Cs₄CdTe₃ in No. 198, at T = 300 K
functional: ML-r²SCAN
κ_lat without phonon-isotope scattering: 0.242 W/mK

Ba3In2Ge3O12 in Ia-3d, at 300 K
functional: ML-r²SCAN
κ_lat without phonon-isotope scattering: 4.8 W/mK

ordered Mg₀.₅Zn₀.₅SnGeO₅ in No. 5
functional: ML-r²SCAN
lattice contribution to the thermal conductivity at 300 K (directional average, single isotope per element, r2SCAN + BTE): 6.4 W/mK

LiYCdCl₆ in No. 163, at T = 300 K
functional: ML-r2SCAN+rVV10
κ_lat without phonon-isotope scattering: 1.17 W/mK